Surrogate-model predictions for possibly hypothetical materials (not first-principles results):

With ML-PBEsol, we obtain for the (105) surface of CeTa2Se2 (I4/mmm) a specific surface energy of 1.05 J m-2. Calculations on the (110) surface plane of triclinic cadmium beryllium gallium sulfide Cd31Be7Ga2S40 (P1, no. 1) with ML-r²SCAN yield a specific surface energy of 0.48 J m-2.